Estimated by a model fitted to DFT

ferroelectric orthorhombic hafnium dioxide, Ca atom occupying a Hf lattice site complexed with a Re atom occupying a Hf lattice site by ML-predicted HSE06 → E_b (E_F = E_v + E_g/2, positive if bound) 0.5 eV
wurtzite gallium mononitride in P6_3mc, hexagonal, As atom occupying a N lattice site complexed with a Cu atom occupying a Ga lattice site by surrogate HSE06 (remark: shallow levels aren't counted) → ε(3+/2+) − E_v 0.19 eV
m-zirconium oxide, S atom occupying an O lattice site complexed with the Co interstitial by estimated HSE06 (remark: shallow levels aren't counted) → E_c − ε(0/−) 0.51 eV
4H-SiC in P63mc, Sn on Si's site next to a vacancy of Si by surrogate HSE06 → E_b (Sn_Si⁰ + Va_Si⁰ + h⁺ ⇌ (Sn_Si–Va_Si)⁺, positive if bound) 0.19 eV
diamond-cubic germanium in Fd-3m, cubic, diffusion of the Cl_Ge-Va_Ge complex, +1 charge state by ML-estimated r2SCAN → migration barrier 1.93 eV
α-quartz silicon(IV) oxide, Ga atom occupying an O lattice site complexed with the H interstitial by ML-HSE06 (remark: shallow levels aren't counted) → ε(0/2−) − E_v 6.92 eV
β-gallia in C2/m, monoclinic, interstitial P (P_i) diffusion, +1 charge state by surrogate r2SCAN → migration barrier 0.93 eV
bcc molybdenum in Im-3m, cubic, diffusion of the B_Mo-Va_Mo complex by surrogate r2SCAN → migration barrier 1.41 eV
ZnSe in F-43m, Sn migration by the vacancy mechanism, zinc-blende, on Zn's site, paired with a vacancy of Zn, charge -2 by ML-predicted r2SCAN → migration barrier 1.72 eV
sapphire (aluminium oxide), Zn atom occupying an Al lattice site complexed with the Na interstitial by ML-HSE06 → E_b (E_F = E_v + E_g/2, positive if bound) 0.71 eV
wurtzite aluminium nitride in P6_3mc, hexagonal, interstitial Ge (Ge_i) diffusion, +2 charge state by surrogate r2SCAN → migration barrier 1.13 eV
diamond (carbon), substitutional Be complexed with substitutional Be by ML-estimated HSE06 → E_b (Be_C⁰ + Be_C⁺ ⇌ (Be_C–Be_C)⁺, positive if bound) 4.34 eV